Estimated by a model fitted to DFT

crystal  symmetry  case  method  result
ferroelectric orthorhombic hafnium oxide  -  substitutional N on the O site complexed with interstitial Cu  ML-DFT-HSE06  binding energy (positive if they attract) (N_O(-1) + Cu_i(+1) → N_O–Cu_i(0)) 0.73 eV
MgO  Fm-3m  Re on Mg's site next to Ti on Mg's site  surrogate DFT-HSE06  binding energy (positive if they attract) (Re_Mg(-1) + Ti_Mg(0) + e⁻ → Re_Mg–Ti_Mg(-2)) 0.62 eV
hexagonal gallium nitride  -  substitutional Br on the N site complexed with substitutional Re on the Ga site  ML-estimated DFT-HSE06  binding energy (positive if they attract) (Br_N(+2) + Re_Ga(-1) → Br_N–Re_Ga(+1)) 1.69 eV
tungstenite (tungsten disulfide)  P63/mmc  S vacancy complexed with interstitial K  ML-estimated DFT-HSE06  binding energy (positive if they attract) (v_S(0) + K_i(+1) → v_S–K_i(+1)) 0.38 eV
beta-gallium oxide  C2/m  substitutional Se on the O site complexed with substitutional Zn on the Ga site  surrogate DFT-HSE06  binding energy (positive if they attract) (Se_O(+2) + Zn_Ga(+1) → Se_O–Zn_Ga(+3)) 2.38 eV
wurtzite ZnO  P63mc  vacancy of O next to interstitial Ni  ML-estimated DFT-HSE06  binding energy (positive if they attract) (v_O(0) + Ni_i(+1) → v_O–Ni_i(+1)) 0.57 eV
α-quartz silica  -  substitutional Sb on the Si site complexed with interstitial Fe  ML-estimated DFT-HSE06  binding energy (positive if they attract) (Sb_Si(0) + Fe_i(0) → Sb_Si–Fe_i(0)) 1.71 eV
IGZO  P2/m  substitutional B on the Ga site complexed with interstitial H, modeled as an ordered alloy  ML-predicted DFT-HSE06  binding energy (positive if they attract) (Fermi level at the valence band's top) 0.32 eV
diamond-cubic germanium  -  substitutional P impurity complexed with interstitial N  surrogate DFT-HSE06  binding energy (positive if they attract) (between neutral defects) 1.12 eV
C  Fd-3m  B on C's site next to interstitial N  ML-estimated DFT-HSE06  binding energy (positive if they attract) (B_C(-1) + N_i(+1) + h⁺ → B_C–N_i(+1)) 2.15 eV
c-silicon  -  substitutional As impurity complexed with interstitial Li  surrogate DFT-HSE06  binding energy (positive if they attract) (As_Si(+1) + Li_i(+1) + 2 e⁻ → As_Si–Li_i(0)) 0.04 eV
bixbyite In2O3  Ia-3  C on In's site next to Ti on In's site  surrogate DFT-HSE06  binding energy (positive if they attract) (between neutral defects) 0.24 eV